However they are worded, all statements below give machine-learned estimates of the named method's results, not calculations or measurements. Some random noise has been added.

As for substitutional Fe on the Si site adjacent to Hf at a site normally held by Si in SiGe (remark: all defects neutral), the pairwise binding energy with surrogate HSE06 comes out at 0.76 eV.
The binding energy (neutral pair relative to its separate neutral parts, positive if bound) that surrogate HSE06 assigns to F at an interstitial site in the first coordination shell of an interstitial H atom in InGaAs2 is 1.59 eV.
The surrogate r2SCAN functional places the segregation energy (final minus initial energy as the dopant leaves the semiconductor interior for the best interface site) for B on the Si sublattice at the interface between HfNi2Si2 and Si(001) (remark: an idealized interface) at -0.6 eV.
With surrogate HSE06, the pair binding energy (energy of the isolated neutral defects minus that of the neutral pair) for the Pd_i defect and the Ba-on-Zr substitution in adjacent positions in the ZrO2 lattice is 4.89 eV.
